Surrogate-model predictions

{"compound": "monoclinic hafnium oxide", "system": "In–C defect pair (In_Hf–C_Hf)", "method": "estimated HSE06", "remark": "shallow levels aren't counted", "(−1/−3) charge transition level above the VBM [eV]": 4.39}